ML-HSE06 with spin–orbit coupling gives the In0.1875Al0.0625Ga0.75As/InP0.3125As0.6875 heterojunction, coherently strained to (001)-oriented GaAs (remark: this method failed a lab check) a hole barrier from the first layer into the second of -0.14 eV.

ML-HSE06 with spin–orbit coupling predicts that the Ga0.625In0.375As/Al0.1875Ga0.8125As0.625P0.375 heterojunction, coherently strained to (001)-oriented GaAs0.8125Sb0.1875 (remark: this method failed a lab check) has a hole barrier from the first layer into the second of 0.21 eV.

ML-HSE06 with spin–orbit coupling predicts that AlAs0.0625Sb0.9375/In0.375Ga0.625As0.3125Sb0.6875 on GaSb(001) (remark: this method failed a lab check) has a hole barrier from the first layer into the second of -0.36 eV.

ML-HSE06 with spin–orbit coupling gives In0.1875Ga0.8125As/In0.875Ga0.125P on GaAs(001) (remark: this method failed a lab check) a hole barrier from the first layer into the second of 0.41 eV.

ML-HSE06 with spin–orbit coupling predicts that the GaP0.5625As0.4375/Ga0.125Al0.875As heterojunction, coherently strained to (001)-oriented GaAs (remark: this method failed a lab check) has a hole barrier from the first layer into the second of 0.35 eV.

ML-HSE06 with spin–orbit coupling predicts that the ZnTe0.6875Se0.3125/Al0.8125In0.1875P heterojunction, coherently strained to (001)-oriented InP (remark: this method failed a lab check) has a hole barrier from the first layer into the second of 0.42 eV.

ML-HSE06 with spin–orbit coupling predicts that the Si0.59375Ge0.28125Sn0.125/Si heterojunction, coherently strained to (001)-oriented Ge (remark: this method failed a lab check) has a hole barrier from the first layer into the second of 0.23 eV.

ML-HSE06 with spin–orbit coupling predicts that the HgTe/Al0.3125Ga0.6875As0.5625Sb0.4375 heterojunction, coherently strained to (001)-oriented InP (remark: this method failed a lab check) has a hole barrier from the first layer into the second of 0.53 eV.

ML-HSE06 with spin–orbit coupling gives In0.5Ga0.5As/In0.875Al0.125As0.75Sb0.25 on InP(001) (remark: this method failed a lab check) a hole barrier from the first layer into the second of -0.38 eV.

ML-HSE06 with spin–orbit coupling predicts that the In0.375Al0.625As0.4375Sb0.5625/Ga0.375In0.625As heterojunction, coherently strained to (110)-oriented InP (remark: this method failed a lab check) has a hole barrier from the first layer into the second of 0.34 eV.

ML-HSE06 with spin–orbit coupling predicts that the GaSb/MgSe0.5625S0.4375 heterojunction, coherently strained to (001)-oriented In0.9375Al0.0625P (remark: this method failed a lab check) has a hole barrier from the first layer into the second of 2.54 eV.

ML-HSE06 with spin–orbit coupling predicts that GaAs0.5625P0.4375/Ge0.96875Sn0.03125 on GaAs(001) (remark: this method failed a lab check) has a hole barrier from the first layer into the second of -0.77 eV.

ML-HSE06 with spin–orbit coupling predicts that the Zn0.0625Cd0.4375Mg0.5Se/In0.125Al0.75Ga0.125As0.625Sb0.375 heterojunction, coherently strained to (110)-oriented GaSb (remark: this method failed a lab check) has a hole barrier from the first layer into the second of -1.49 eV.

ML-HSE06 with spin–orbit coupling predicts that the Al0.6875Ga0.3125P0.625Sb0.375/Ge heterojunction, coherently strained to (001)-oriented InP (remark: this method failed a lab check) has a hole barrier from the first layer into the second of -0.69 eV.

ML-HSE06 with spin–orbit coupling gives the Ga0.125Al0.875As/CdS0.8125Se0.125Te0.0625 heterojunction, coherently strained to (110)-oriented Ge (remark: this method failed a lab check) a hole barrier from the first layer into the second of 0.58 eV.

ML-HSE06 with spin–orbit coupling predicts that the Ge/ZnSe0.75S0.25 heterojunction, coherently strained to (001)-oriented ZnSe (remark: this method failed a lab check) has a hole barrier from the first layer into the second of 1.59 eV.

ML-HSE06 with spin–orbit coupling predicts that the Hg0.625Cd0.375S0.3125Se0.6875/ZnTe heterojunction, coherently strained to (001)-oriented InAs (remark: this method failed a lab check) has a hole barrier from the first layer into the second of -0.42 eV.

ML-HSE06 with spin–orbit coupling gives the Si/In0.25Ga0.75As0.6875P0.3125 heterojunction, coherently strained to (110)-oriented GaAs (remark: this method failed a lab check) a hole barrier from the first layer into the second of -0.02 eV.

ML-HSE06 with spin–orbit coupling predicts that the Ga0.125Al0.875As/Ga0.9375Al0.0625As heterojunction, coherently strained to (001)-oriented In0.25Ga0.75P (remark: this method failed a lab check) has a hole barrier from the first layer into the second of -0.48 eV.

ML-HSE06 with spin–orbit coupling gives the Ga0.75In0.25P/AlP0.875As0.125 heterojunction, coherently strained to (001)-oriented Al0.9375Ga0.0625As (remark: this method failed a lab check) a hole barrier from the first layer into the second of 0.44 eV.

ML-HSE06 with spin–orbit coupling predicts that the In0.75Ga0.25As0.8125P0.1875/Zn0.4375Hg0.5625Se heterojunction, coherently strained to (001)-oriented InP (remark: this method failed a lab check) has a hole barrier from the first layer into the second of 0.34 eV.

ML-HSE06 with spin–orbit coupling predicts that the Al0.75In0.25P/Ge heterojunction, coherently strained to (001)-oriented Si (remark: this method failed a lab check) has a hole barrier from the first layer into the second of -1.54 eV.

ML-HSE06 with spin–orbit coupling gives the In0.4375Al0.4375Ga0.125Sb/AlSb0.5As0.5 heterojunction, coherently strained to (001)-oriented InP (remark: this method failed a lab check) a hole barrier from the first layer into the second of 0.90 eV.

ML-HSE06 with spin–orbit coupling gives the Zn0.875Cd0.125O/Zn0.8125Mg0.1875O heterojunction, coherently strained to (10−10)-oriented GaN (remark: this method failed a lab check) a hole barrier from the first layer into the second of 0.20 eV.

ML-HSE06 with spin–orbit coupling predicts that the Al0.9375Ga0.0625As0.3125P0.6875/Al0.1875Ga0.8125As0.75P0.25 heterojunction, coherently strained to (001)-oriented AlAs0.25P0.75 (remark: this method failed a lab check) has a hole barrier from the first layer into the second of -0.74 eV.

ML-HSE06 with spin–orbit coupling predicts that In0.75Ga0.25As/GaSb on In0.5Al0.5As(001) (remark: this method failed a lab check) has a hole barrier from the first layer into the second of -0.77 eV.

ML-HSE06 with spin–orbit coupling gives GaAs/Si0.4375Ge0.5625 on InP(001) (remark: this method failed a lab check) a hole barrier from the first layer into the second of -0.22 eV.

ML-HSE06 with spin–orbit coupling gives the Zn0.875Mg0.125O/In0.125Al0.3125Ga0.5625N heterojunction, coherently strained to (10−10)-oriented GaN (remark: this method failed a lab check) a hole barrier from the first layer into the second of 0.04 eV.

ML-HSE06 with spin–orbit coupling gives In0.25Ga0.75As0.3125Sb0.6875/In0.5Ga0.5As on InAs(001) (remark: this method failed a lab check) a hole barrier from the first layer into the second of 0.32 eV.

ML-HSE06 with spin–orbit coupling gives Hg0.3125Zn0.375Cd0.3125S/Si0.59375Ge0.40625 on Ge(001) (remark: this method failed a lab check) a hole barrier from the first layer into the second of -1.22 eV.

ML-HSE06 with spin–orbit coupling predicts that the Ga0.5In0.5As/Zn0.125Mg0.875S0.3125Se0.6875 heterojunction, coherently strained to (001)-oriented In0.375Al0.625As (remark: this method failed a lab check) has a hole barrier from the first layer into the second of 1.85 eV.

ML-HSE06 with spin–orbit coupling gives the Zn0.125Cd0.1875Mg0.6875Te/MgTe heterojunction, coherently strained to (001)-oriented MgTe (remark: this method failed a lab check) a hole barrier from the first layer into the second of 0.25 eV.